Machine-learning estimates, not calculations

We ran surrogate HSE06 on O replacing a Si atom paired with a Be_i interstitial in silicon (remark: shallow levels aren't counted) and found that its +2/+1 level, VBM-referenced is 0.25 eV.
When an interstitial Li atom with substitutional Cl on the C site as its nearest neighbour in 4H-SiC is calculated with estimated HSE06 (remark: shallow levels aren't counted), the transition level above valence band (0/-1) is 3.11 eV.
When a complex of an arsenic atom occupying an oxygen site and a lithium atom occupying an aluminum site in corundum (Al2O3) is calculated with surrogate HSE06 (remark: shallow levels aren't counted), the ε(-1/-2) above the valence band maximum is 3.83 eV.
We ran estimated HSE06 on manganese substituting for gallium paired with substitutional nitrogen on the gallium sublattice in wurtzite GaN (remark: shallow levels aren't counted) and found that its ε(+1/0) above the valence band maximum is 1.26 eV.
We ran ML-HSE06 on a Cd atom occupying a Ga site next to Cd substituting for Ga in zinc-blende GaAs and found that its energy gain upon Cd_Ga(-1) + Cd_Ga(-1) + 2 h⁺ → Cd_Ga–Cd_Ga(0) is 0.02 eV.
When Hf in place of one Si atom beside C substituting for O in zircon, ZrSiO4 is calculated with estimated HSE06 (remark: shallow levels aren't counted), the -1/-2 transition level relative to the CBM (downward) is 2.54 eV.
We ran ML-predicted HSE06 on the Al_B substitutional defect and substitutional La on the B site side by side in bulk hexagonal BN (remark: shallow levels aren't counted) and found that its transition level above valence band (0/-1) is 4.78 eV.
We ran ML-estimated HSE06 on W on the Hf sublattice immediately neighbouring the Sc_Hf substitutional defect in o-HfO2 (Pca21) and found that its E_B (neutral) is 3 eV.